{"formula": "Mg4Cd11BeTe16", "sg": "I-42m", "case": "(3 1 2) face", "xc": "ML-r2SCAN meta-GGA", "γ_surf [J/m²]": 0.3}
{"formula": "MnF2", "sg": "P41212", "case": "(201) surface", "xc": "ML-r2SCAN meta-GGA", "γ_surf [J/m²]": 0.6}
{"formula": "Fe2Co3Ir3O16", "sg": "F-43m", "case": "(110) surface", "xc": "ML-r2SCAN meta-GGA", "γ_surf [J/m²]": 1.1}
{"formula": "face-centered cubic palladium", "case": "(3 3 1) face", "xc": "ML-r²SCAN+rVV10", "γ_surf [J/m²]": 2.1}
{"formula": "BaRaIn2B2O8", "sg": "Pc", "case": "(1 0 0) face", "xc": "ML-r2SCAN meta-GGA", "γ_surf [J/m²]": 0.8}
{"formula": "Y3GaSe2", "sg": "Immm", "case": "(0 1 1) face", "xc": "ML-r2SCAN meta-GGA", "γ_surf [J/m²]": 1.0}
{"formula": "SrLaAgS3", "sg": "Cmcm", "case": "(010) surface", "xc": "ML-r²SCAN+rVV10", "γ_surf [J/m²]": 0.7}
{"formula": "Al3Ir2", "sg": "C2/m", "case": "(112) surface", "xc": "ML-DFT (PBEsol)", "γ_surf [J/m²]": 1.7}
{"formula": "chlorine pentafluoride", "sg": "Cmc21", "case": "(1 1 1) face", "xc": "ML-r²SCAN+rVV10", "γ_surf [J/m²]": 0.1}
{"formula": "Bi2TeSe2", "sg": "R3m", "case": "(0001) face", "xc": "ML-r²SCAN+rVV10", "γ_surf [J/m²]": 0.2}
{"formula": "Y2Zn3Al", "sg": "Cm", "case": "(2 0 -1) face", "xc": "ML-r2SCAN meta-GGA", "γ_surf [J/m²]": 1.2}
{"formula": "LiCeCu2P2", "sg": "P-3m1", "case": "(11-20) face", "xc": "ML-r2SCAN meta-GGA", "γ_surf [J/m²]": 1.1}